Compound  Space group  System  Method  Remark  Result
a-Si10C86H4 (at.%, 2.616 g/cc)  -  -  ML-r2SCAN+rVV10  a learned potential made the glass  formation energy 0.56 eV/atom
Hf2Ag6PtSe6S3  No. 1  -  ML-GW (G₀W₀@r2SCAN)  -  estimated band gap 0.85 eV
LaSI  No. 62  -  ML-r2SCAN meta-GGA  -  electronic permittivity by r2SCAN 5.72
Rb3NaBr4  Cmmm  -  ML-r2SCAN+rVV10  -  estimated band gap 4.75 eV
Fe4Ni13As15  No. 72  -  ML-r2SCAN meta-GGA  -  shear modulus 55 GPa
Mg4Zn4TeS7  No. 216  T = 300 K  ML-r2SCAN+rVV10  -  isotopically pure lattice thermal conductivity 11.7 W/(m K)
CoPtSbO6(100)  No. 102  -  ML-r2SCAN meta-GGA  -  surface energy 1.49 J/m2
KNaLi4Sn2Se7  No. 1  V(Se) center  ML-r2SCAN with HSE06 band edges  further charges may be stable  transition level above valence band (+1/0) 0.75 eV
FrNaY2P2O8  No. 129  -  ML-HSE06 hybrid DFT  -  estimated band gap 5.19 eV
1L-α-In2Se3 (octahedral In down) in contact with TaS2  -  -  ML-r2SCAN+rVV10 with HSE06 band edges  this method failed a lab check  electron barrier 0.65 eV
HfTa5Al6(123)  No. 71  -  ML-r2SCAN meta-GGA  -  work function 4.54 eV
NaAlH4  No. 74  -  ML-r2SCAN meta-GGA  -  formation energy -0.18 eV/atom
SrBeSe2  No. 166  -  ML-r2SCAN and r2SCAN+rVV10  -  static dielectric constant 8.9
C12H18Cl2S2O2  No. 2  -  ML-r2SCAN+rVV10  -  mean electron effective mass 5.1 m_e
β-Al1.5In0.5O3/β-Al1.25Ga0.75O3 on β-AlGaO3(−201)  -  -  an ML model of a dielectric-dependent hybrid + spin-orbit coupling  this method failed a lab check  hole barrier from the first layer into the second 0.35 eV
V32Sb7P24Cl  No. 215  -  ML-r2SCAN meta-GGA  -  estimated band gap 0.00 eV
SrLaBaTaO6  R3  -  ML-r2SCAN meta-GGA  -  formation energy -3.37 eV/atom
Ir(001) on Sr2TiO4(001)  -  -  ML-r2SCAN+rVV10 with HSE06 band edges  -  electron barrier 0.70 eV
Cu2SiTe2S  No. 44  -  ML-r2SCAN meta-GGA  -  shear modulus 28.6 GPa
Si7Sn2F23  R3m  -  ML-r2SCAN meta-GGA  -  bulk modulus 12.5 GPa
FePt3 on AlGaN2(000-1)  -  -  ML-r2SCAN meta-GGA  -  interface energy 1.46 J/m²
Sr2Cu(SeH)6  No. 14  -  ML-HSE06, on the structure from r2SCAN+U  -  electronic permittivity 4.88
a-Y0.6Er0.4O1.5 on InGaAs2  -  -  ML-r2SCAN with hybrid band edges  a learned potential made the glass; this method failed a lab check; 4f levels left out  electron barrier 2.54 eV
Y3PtAl3Ge2  No. 189  -  ML-r2SCAN meta-GGA  -  estimated band gap 0.00 eV